formula  theory  remark  work of separation [J/m²]
Ni(111) on a V-terminated V3Si(001) (A15 structure) substrate  ML-r2SCAN+rVV10  this method failed a lab check  4.6
Zn(0001) on a Sr-terminated SrSnO3(010) (orthorhombic perovskite structure) substrate  ML-r2SCAN+rVV10  this method failed a lab check  0.8
Ni(001) on a LaOBr(001) (matlockite structure) substrate  ML-r2SCAN+rVV10  this method failed a lab check  0.7
Ta(110) on a NaF(001) (rock salt structure) substrate  ML-r2SCAN+rVV10  this method failed a lab check  0.4